The ML-estimated heat of formation of BrGe is -0.58 eV/atom.
The ML-estimated formation enthalpy of Fe₂SnIn is close to -0.05 eV per atom.